Machine-learning estimates, not calculations

1. 3C-SiC, extra F atom between lattice sites as a nearest neighbour of one Na atom in an interstitial position: ML-estimated HSE06 (remark: shallow levels aren't counted) position of the +2/0 level above the VBM 0.43 eV
2. In2O3 [Ia-3], Co interstitial [+1], bixbyite: ML-estimated HSE06 migration barrier 0.82 eV